Calculated results with some random noise added

Task: estimate the approximate HSE06 result for N replacing a C atom beside Al substituting for Si in zinc-blende SiC (remark: Al_Si(0) may not be converged).
Answer: complex binding energy with E_F at the valence band's top 0.61 eV

Q: What does approximate HSE06 give for a nearest-neighbor pair of gallium in place of one magnesium atom and fluorine at an oxygen site in rock-salt MgO?
A: The stabilization energy of the pair in F_O(+1) + Ga_Mg(+1) → F_O–Ga_Mg(+2) is -0.65 eV.